Predictions of a model fitted to DFT for materials that may not exist.

Calculations on Cl on O's site in Ge(SeO3)2 (Pa-3) with ML-r2SCAN with HSE06 band edges (remark: further charges may be stable) yield a (1-/0) acceptor level above the valence band of 4.1 eV.